Surrogate-model predictions

orthorhombic hafnium oxide (HfO2) (space group Pca21, No. 29), defect pair of interstitial O and a substitutional Se impurity at the O site (O_{i}–Se_{O}); ML-HSE; complex binding energy (positive if bound) for (Se_{O}-O_{i})^{4-} from Se_{O}^{2-} + O_{i}^{2-}: 0.43 eV
θ-alumina, defect pair of an Al-site vacancy and a substitutional Y impurity at the Al site (VAl–YAl); ML-predicted HSE; complex binding energy (positive if bound) for (Y_{Al}-V_{Al})^{2-} from Y_{Al}^{0} + V_{Al}^{2-}: 0.45 eV
4H-silicon carbide (space group P63mc, No. 186), defect pair of a substitutional Zn impurity at the Si site and a substitutional Sn impurity at the C site (ZnSi–SnC); ML-estimated HSE; complex binding energy (positive if bound) for (Sn_{C}-Zn_{Si})^{0} from Sn_{C}^{+} + Zn_{Si}^{-}: 2.33 eV
m-zirconia, defect pair of a K interstitial and a substitutional N impurity at the O site (K_{i}–N_{O}); ML-predicted HSE; complex binding energy (positive if bound) for Fermi level at the host's own trapped hole's level: -0.34 eV